Learned estimates of DFT results for real and hypothetical materials (not simulated directly).

| Formula | Space group | Theory | Result |
|---|---|---|---|
| CsYU2O8 | P2/c | ML-DFT (r2SCAN) | electron Fröhlich parameter αe 8.9 |
| ZrZnGaFe | P-6m2 | ML-DFT (r2SCAN) | reflectivity at 450 nm 49.2 % |
| CeTiSbO6 | P312 | ML-DFT (r2SCAN) | stiffness coefficient c13 92 GPa |
| SrTaSbO6 | P-31c | ML-DFT (r2SCAN) | predicted smallest direct gap including spin–orbit coupling (SOC) 3.86 eV |